A fitted model's guesses for possibly hypothetical materials (not simulated directly):

RbKSnS3 [P-1] | ML-r2SCAN+rVV10 (remark: without LO-TO splitting) | highest phonon wavenumber at q = 0 (without LO–TO splitting) 383 cm⁻¹
LiCdAlP2 [I212121] | ML-r2SCAN | hole effective mass 0.57 m_0
Mn2FeRh [C222] | ML-r2SCAN | plasma energy ħω_p 3.25 eV
Al0.125Ga0.875As/Si0.46875Ge0.53125 on GaAs(001) | ML-HSE06 + spin-orbit coupling (remark: this method failed a lab check) | VBM of the first layer relative to the second layer -0.30 eV
AcErO3 [Pnma] | ML-r2SCAN (remark: without LO-TO splitting) | highest phonon wavenumber at q = 0 (without LO–TO splitting) 636 cm⁻¹
PbF2(110) [Fm-3m]/AgAlS2(110) [I-42d] interface | ML-r2SCAN+rVV10 with HSE06 band edges | VBM of the film relative to the substrate -1.95 eV
a-Se-Ge-Si-Sb (31 at.% Ge, 14 at.% Si and 12 at.% Sb, balance Se) | an ML model of a learned potential | mass density ρm 4.33 g/cm³
CuFeClO6 [Pc] | ML-r2SCAN | E_form -0.58 eV atom⁻¹
Zn2Fe3Be(110) surface [P4332] | ML-r2SCAN | electron work function 4.38 eV
AlP(110) [F-43m]/CsS(011) [Immm] interface | ML-r2SCAN+rVV10 with HSE06 band edges | VBM of the film relative to the substrate -1.11 eV
Hf2Te3(10-2) surface [P21/m] | ML-r2SCAN+rVV10 | electron work function 4.36 eV
Zn(VO3)2 [R3] | ML-r2SCAN+rVV10 | electron band mass 3.7 m_0
ZrCoCuTe2 [I-4m2] | ML-HSE06 | estimated VBM–CBM gap 0.05 eV
SnSe monolayer in contact with AuIn2(111) | ML-r2SCAN+rVV10 | ideal work of separation (unrelaxed) 0.64 J m⁻²
Zn0.75Mg0.25Se0.25Te0.75/In0.8125Al0.1875As0.75Sb0.25 on InP(001) | ML-HSE06 + spin-orbit coupling (remark: this method failed a lab check) | CBM of the second layer relative to the first layer -0.97 eV
interface between Ta(110) and Al-terminated γ-LiAlO2-structured LiAlO2(101) | ML-r2SCAN+rVV10 with HSE06 band edges | electron barrier height 2.64 eV